Rough figures, taken from calculations and perturbed at random

Compound	Case	Theory	Remark	Result
3C-SiC	O_C substitution paired with a P_Si substitution	approximate HSE06	-	binding energy, neutral complex from neutral partners 1.53 eV
monoclinic ZrO2	Nb on Zr's site next to Si on Zr's site	approximate HSE06	some electrons of Nb_Zr–Si_Zr(-2) may be the host's own	location of ε(-1/-2) above the valence band edge 4.79 eV